{"compound": "SrPdGa2Ge (strontium palladium gallium germanide)", "space_group": "Cmcm", "method": "ML-r²SCAN", "modulus of rigidity [GPa]": 36}
{"compound": "CsAlF4 (cesium aluminum fluoride)", "space_group": "P4/mmm", "method": "ML-HSE", "estimated bandgap [eV]": 9.1}